Estimates, from a fitted model

# ML-estimated Young modulus [GPa]
Zr<sub>2</sub>FeCrSb<sub>2</sub>, 173
MnCdPd, 95
Mn<sub>3</sub>C<sub>2</sub>, 309
La3Ta0.15Nb0.85O7, 162
ScSbRu, 165
Ni<sub>0.57</sub>Rh<sub>0.43</sub>, 265
NdTl<sub>2</sub>, 63
La<sub>2</sub>Hf<sub>2</sub>Te<sub>7</sub>, 59
HfVSb, 165
EuIr<sub>2</sub>, 175
Al<sub>4</sub>Ge<sub>3</sub>, 100
Zr<sub>0.05</sub>Nb<sub>0.95</sub>C<sub>0.87</sub>, 443
Ge<sub>0.4</sub>Si<sub>0.6</sub>C<sub>1.017</sub>B<sub>0.015</sub>, 401
P<sub>0.4</sub>V<sub>1.6</sub>O<sub>5</sub>, 95
In<sub>0.4</sub>Ge<sub>0.6</sub> (Fm-3m, #225), 51
MgNb<sub>3</sub>C, 217
Re<sub>2</sub>AlB<sub>2</sub>, 397
Pr<sub>2</sub>Cr<sub>2</sub>Si<sub>4</sub>C<sub>3</sub>, 226
Mg<sub>0.665</sub>Ir<sub>0.035</sub>Al<sub>0.15</sub>Li<sub>0.15</sub>B<sub>2</sub>, 275
Fe<sub>0.68</sub>Mn<sub>0.32</sub>, 209
K<sub>8</sub>Zr<sub>2</sub>SnTe<sub>2</sub>O<sub>16</sub>, 93
Ni3N0.8O0.2, 194
Li2.6Fe0.4N, 95
Gd<sub>2</sub>SrEu<sub>2</sub>O<sub>7</sub>, 161
AlFe<sub>1.82</sub>Mn<sub>0.18</sub>B<sub>2</sub>, 265
Mn0.015Ta0.54Fe0.285Al0.16, 249
Ba<sub>2</sub>NiB<sub>2</sub>, 50.0
RbH<sub>5</sub>S<sub>2</sub>N<sub>2</sub>O<sub>6</sub>, 24.1
TaC0.9108N0.0792, 504
Al<sub>0.3</sub>Sn<sub>0.7</sub>, 65
Al<sub>1.4643</sub>Fe<sub>0.022</sub>Si<sub>1.4643</sub>Ni<sub>2.0495</sub>, 196
MnPd2, 158